Wherever a method is named below, the value is a machine-learned estimate of what it would give, not a calculation or measurement. Some random noise has been added.

Within surrogate HSE06 hybrid DFT, the binding energy of the added interstitial for the Sc_i defect added to a vacancy with two Ga on neighbouring lattice sites in diamond cubic Si (Fd-3m) (remark: all defects neutral) comes to about 2.7 eV.
What does surrogate r2SCAN meta-GGA give for the dopant segregation energy (positive if the dopant prefers the semiconductor interior to every interface site) of the Au₃Cu/Si(100) interface with an extra B atom between lattice sites (remark: an idealized interface)? -1.8 eV.
Applied to the Al_Ge–O_Ge complex in Ge, surrogate HSE06 hybrid DFT gives the binding energy (positive if they attract) (between neutral defects) as about 2.1 eV.
If you need the attachment energy (one extra neutral interstitial joining a neutral cluster, positive if bound) for a monovacancy with three Bi substituted in its first shell in diamond-cubic germanium after capturing a single vanadium interstitial, surrogate HSE06 hybrid DFT gives 1.3 eV.
The surrogate r2SCAN meta-GGA functional places the segregation energy (dopant energy at the best interface site minus that inside the semiconductor) for Li at an interstitial site sitting between the Nb film and the Si(100) surface (remark: an idealized interface) at -0.4 eV.
Based on surrogate r²SCAN+rVV10, the work of separation after relaxation for an overlayer of Cu(001) on ζ-Fe2N-type V₂C(111) with 10.1 atoms of B per square nanometre at the buried interface (remark: this method has passed no lab check, and failed one on pairs that react) is estimated at 3.3 J m⁻².
In this work, the relaxed work of separation for Pb(111) deposited over F at 0.90 monolayer coverage on ruthenium diboride-type RuB₂(110) (remark: not checked against measurements) at the surrogate r2SCAN meta-GGA level is 0.02 J m⁻².
If you need the interface segregation energy for substitutional N on the Ge site at the interface of Ca₅Si₃ (relaxed from COD 1525743) on Ge(100) (remark: an idealized interface), surrogate r2SCAN meta-GGA gives -2.1 eV.
Question: For Pt at an interstitial site at the interface that Si(110) forms with YZn (remark: an idealized interface), what is the best-site segregation energy (interface minus semiconductor interior) in surrogate r2SCAN meta-GGA? Answer: -2.4 eV.
For reference, the surrogate r²SCAN+rVV10 interfacial work of separation (both surfaces relaxed, impurity retained by the one that binds it more strongly) for a layer of Au(111) on a substrate of B-ended aluminium diboride-type TiB₂(0001) with 1.8 atoms of C per square nanometre sandwiched between them (remark: this method has passed no lab check, and failed one on pairs that react) is 2.85 J m⁻².
In the case of the Al(001)-on-molybdenum disilicide-type MoSi₂(001) interface carrying Si at 13.0 atoms per nm² (remark: not checked against measurements), the relaxed separation work from surrogate r2SCAN meta-GGA is 1.3 J m⁻².
Next is a layer of Pb(111) on a substrate of scheelite-type CaMoO₄(112) with B at an areal density of 4.0 nm^-2 sandwiched between them (remark: this method failed a lab check: a work of adhesion's change between two substrates), where surrogate r²SCAN+rVV10 puts the relaxed separation work at about 0.2 J m⁻².
Going by surrogate r2SCAN meta-GGA, the segregation energy (best interface site versus semiconductor bulk, negative values favour pile-up) for one Te atom in place of a host Si atom at the interface that Si(111) forms with Fe₃Si (D03) (remark: an idealized interface) should be -1.3 eV.
Using surrogate r2SCAN meta-GGA, we find that the relaxed separation work (lower of the values for leaving the impurity on the film or on the substrate) for an interface holding 4.5 atoms/nm² of O between NiAl(110) and Al-ended 211 MAX-type Ti₂AlC(0001) (remark: not checked against measurements) is 1.8 J m⁻².
Applied to Ti-ended aluminium diboride-type TiB₂(0001) coated with CuAu(101), with 0.19 ML of Mn at the boundary (remark: this method has passed no lab check, and failed one on pairs that react), surrogate r²SCAN+rVV10 gives the separation energy per unit area (after relaxation, impurity kept on the side that minimizes the energy) as about 3.82 J m⁻².
The table lists the surrogate HSE06 hybrid DFT cumulative binding energy for the dopant-decorated vacancy P2InV in silicon (remark: all defects neutral) as about 4.88 eV.
Evaluating the binding energy E<sub>b</sub> for neutral pair from neutral constituents (energy cost of separating the pair) for Ag on Si's site next to N on C's site in 4H-SiC (P63mc) with surrogate HSE06 hybrid DFT gives about 3.10 eV.
